Estimates, from a fitted model

Columns: ML-estimated lattice constant a [Å]; ML-estimated shear modulus [gigapascals]; ML-estimated melting point [K]
CrMnFePd intermetallic (space group Fm$\bar{3}$m) is 4.96 58 1489
Mg$_{4}$Sb$_{6}$SN$_{12}$ (space group I$\bar{4}$3m) is 8.1 48 1315
dysprosium gallium silicide (DyGa$_{1.9}$Si$_{0.1}$) (space group P6/mmm) is 4.86 56 1586
Al0.74Ga2.26Ni2 (space group P-3m1) is 4.19 74 1276
strontium iron cobalt arsenide (SrFe$_{1.72}$Co$_{0.28}$As$_{2}$) (space group I4/mmm) is 3.96 36 1508
yttrium palladium germanide (YPd$_{2}$Ge) (space group Fm$\bar{3}$m) is 7.1 24 1528
YbOs4As12 (space group Im-3) is 8.7 73 1652
Ge$_{21}$H$_{14}$I$_{16}$O$_{20}$ (space group R32) is 7.8 9 552
KInGeO4 (space group P63) is 7.1 25 1483
manganese cobalt iron silicide (MnCo$_{0.11}$Fe$_{1.89}$Si) (space group Fm$\bar{3}$m) is 5.74 120 1726
manganese zinc oxide (MnZn$_{6}$O$_{8}$) (space group Fm$\bar{3}$m) is 7.8 65 1570
Pb$_{1.95}$Rh$_{3.06}$Ir$_{0.0085}$Te$_{0.0015}$Ni$_{0.01}$O$_{1.97}$ (space group R$\bar{3}$m) is 5.75 47 1261
nickel lutetium copper sulfide (NiLu$_{2}$CuS$_{6}$) (space group R$\bar{3}$c) is 8.0 33 1354
InNi$_{2}$SbTe$_{2}$ (space group I$\bar{4}$2d) is 7.2 31 1066
YAs$_{12}$Ru$_{4}$ (space group Im$\bar{3}$) is 8.4 72 1506
LaIn$_{2}$Ru$_{2}$ intermetallic (space group I4/mmm) is 5.05 36 1526
B$_{2}$TaGe (space group Pm$\bar{3}$n) is 3.72 140 2002
GdGa$_{3}$Cu$_{0.99}$Ag$_{0.01}$ intermetallic (space group I4mm) is 4.16 46 1226
NaLa(WS$_{4}$)$_{2}$ (space group I4$_{1}$/a) is 8.1 13 1173
Y2GaNiO6 (space group R-3c) is 5.67 71 1801
ruthenium gold tin germanide (Ru$_{2.048}$Au$_{1.3}$Sn$_{0.489}$Ge$_{0.163}$) (space group Pm$\bar{3}$m) is 4.57 70 1550
lanthanum aluminum silicide (LaAl$_{1.3}$Si$_{0.7}$) (space group I4$_{1}$/amd) is 5.18 48 1706
strontium rubidium tantalum sulfide (Sr$_{2}$RbTa$_{3}$S$_{10}$) (space group P4/mmm) is 5.80 24 1395
TiMn$_{2}$B$_{2}$Ir (space group P$\bar{6}$2m) is 6.4 140 1931
KCu intermetallic (space group I4$_{1}$/acd) is 5.24 5.4 587
Cu$_{0.01}$Bi$_{1.3}$Y$_{0.7}$Te$_{2}$S (space group R$\bar{3}$m) is 4.25 20 1166
cesium cobalt bromide (CsCoBr$_{3}$) (space group P6$_{3}$/mmc) is 7.6 7.1 811
Zr2BAs (space group P63/mmc) is 3.58 100 2467
Na$_{0.5}$K$_{0.5}$Ag$_{2}$PS$_{4}$ (space group I$\bar{4}$2m) is 6.8 15 971
Mn0.93Cu0.07NiGe (space group P63/mmc) is 4.25 59 1226
GdSbCu (space group F-43m) is 4.66 45 1652
Fe$_{3}$Al$_{7}$O$_{13}$(OH) (space group R3c) is 8.1 90 1807